{"formula": "Ti3ZrO6", "sg": "R3", "case": "(3-1-21) surface", "xc": "ML-r²SCAN", "surface energy [J/m²]": 1.45}
{"formula": "Hf3TiW2(100)", "sg": "I4/mcm", "xc": "ML-r²SCAN", "work function [eV]": 3.54}
{"formula": "NbMoC", "sg": "Fdd2", "xc": "ML-r2SCAN+rVV10, quasi-harmonic to first order", "mean linear thermal expansion at 300 K by r2SCAN [10⁻⁶/K]": 4.8}
{"formula": "AlTaO4 (010) (Pbcn)/WSe2 (0001) (P63/mmc) interface", "xc": "ML-r2SCAN+rVV10 with HSE06 band edges", "valence offset (film less substrate) [eV]": -2.36}
{"formula": "Y6Rh2Bi", "sg": "Immm", "xc": "ML-r²SCAN", "bulk modulus [GPa]": 62}
{"formula": "amorphous Al25As15Te60", "xc": "ML-r2SCAN+rVV10", "remark": "a learned potential made the glass", "Young's modulus [GPa]": 24.1}
{"formula": "Li2BaGeS4", "sg": "I-4", "xc": "ML-r2SCAN, without spin-orbit coupling, over all directions", "electron effective mass [electron masses]": 0.73}
{"formula": "Ca4GeC2", "sg": "P21/c", "xc": "ML-r²SCAN", "phonon-limited resistivity at 300 K [μΩ cm]": 62}
{"formula": "Ba2AlGe3", "sg": "Pmm2", "xc": "ML-rev-vdW-DF2", "formation energy [eV per atom]": -0.55}
{"formula": "Co (0001) on top of HfO2 (100) (polar orthorhombic hafnia type)", "xc": "ML-r2SCAN+rVV10", "remark": "this method failed a lab check", "work of separation [J/m²]": 1.45}
{"formula": "amorphous Al42Si41Y17 oxide", "xc": "ML-r²SCAN", "remark": "a learned potential made the glass", "formation energy [eV/atom]": -3.15}
{"formula": "ZnCr3O10", "sg": "P1", "xc": "ML-HSE06", "predicted band gap [eV]": 3.44}
{"formula": "Hg2TcO4", "sg": "I-42m", "xc": "ML-r2SCAN, quasi-harmonic to first order", "mean linear thermal expansion at 300 K by r2SCAN [10⁻⁶/K]": 13.4}
{"formula": "β-Al0.75In0.25GaO3/β-Al1.5In0.25Ga0.25O3 heterostructure grown on β-Al0.5Ga1.5O3(−201)", "xc": "an ML model of a dielectric-dependent hybrid + spin-orbit coupling", "remark": "this method failed a lab check", "electron barrier from the first layer into the second [eV]": 0.50}
{"formula": "Ba3Sc4Tl6Se12", "sg": "R-3m", "xc": "ML-r²SCAN", "electronic permittivity by r2SCAN": 8.0}
{"formula": "Ag2HgSnTe3S(010)", "sg": "Cm", "case": "from the bulk band edges", "xc": "ML-r2SCAN+rVV10", "ionization energy [eV]": 5.37}
{"formula": "Na2Ho2Sc2TeO10", "sg": "P21/c", "case": "Na vacancy diffusion, ion charge: 1, path: the easiest", "xc": "ML-HSE06 on a learned potential's paths", "migration barrier [eV]": 0.88}
{"formula": "BaAgCoF6", "sg": "C2/m", "xc": "ML-r²SCAN", "bulk modulus [GPa]": 55}
{"formula": "amorphous Ga34Ge8Se58", "xc": "ML-r2SCAN+rVV10", "remark": "a learned potential made the glass", "Young's modulus [GPa]": 35.8}
{"formula": "Hf in Co at 800 K", "xc": "ML-r²SCAN", "free energy of segregation to grain boundaries [eV]": -0.75}
{"formula": "SmAlZnCoIr", "sg": "P4/nmm", "case": "Al_Ir–Ir_Al double antisite, charge: 0", "xc": "ML-r²SCAN", "energy to exchange two nearby atoms [eV]": 1.16}
{"formula": "amorphous Ti56Ga32Sn12 oxide", "xc": "ML-r²SCAN", "remark": "a learned potential made the glass", "static dielectric constant": 20.1}
{"formula": "LiCu2CeBr8", "sg": "P-3m1", "xc": "ML-r2SCAN+rVV10", "formation energy [eV per atom]": -1.15}
{"formula": "Y4Te3Se2S2(021)", "sg": "C2/m", "xc": "ML-r2SCAN+rVV10", "ionization energy [eV]": 5.57}